Values estimated by a neural network for real and hypothetical materials.

[ML-DFT-r2SCAN] GdCo5P3 in Pna21, (110) surface: work function = 3.61 eV
[ML-DFT-r2SCAN] tetragonal Al₁₀Ge₅S₁₂ in I4/mmm, No. 139, (101) surface plane: work function = 4.79 eV
[ML-DFT-r2SCAN] CaLaGaP in Cmcm, (001) surface: work function = 2.76 eV
[ML-r2SCAN+rVV10] NaBa4O5 in I4/m, (100) surface: work function = 3.24 eV
[ML-DFT-r2SCAN] tetragonal Hf₂TiB₂ in P4/mbm, No. 127, (201) surface plane: work function = 3.93 eV
[ML-DFT-r2SCAN] NiIr3 in P63/mmc, (10-12) surface: work function = 5.19 eV
[ML-DFT-r2SCAN] Cr2Cu2As3O in P4/nmm, (102) surface: work function = 4.70 eV
[ML-DFT-PBEsol] cubic CoMgHf₂ in Fm3̄m, No. 225, (311) surface plane: work function = 3.55 eV
[ML-DFT-r2SCAN] orthorhombic V₂TiN₃ in Immm, No. 71, (001) surface plane: work function = 3.18 eV
[ML-DFT-r2SCAN] Li2Al2Rh in R-3m, (01-18) surface: work function = 3.59 eV
[ML-r2SCAN+rVV10] Tb5Se6 in C2/m, (010) surface: work function = 2.88 eV
[ML-DFT-r2SCAN] tetragonal Rh₂LaSi₂ in P4/nmm, No. 129, (210) surface plane: work function = 3.74 eV
[ML-r2SCAN+rVV10] trigonal Sn₃S₂ in P3̄m1, No. 164, (0001) surface plane: work function = 4.56 eV
[ML-DFT-r2SCAN] Ti5Sn3B in P63/mcm, (10-10) surface: work function = 4.47 eV
[ML-DFT-r2SCAN] tetragonal Sc₃La₉Ca₄P₈ in I4̄2m, No. 121, (001) surface plane: work function = 2.52 eV
[ML-DFT-r2SCAN] tetragonal Bi₂Y₃O in P4/nmm, No. 129, (111) surface plane: work function = 3.37 eV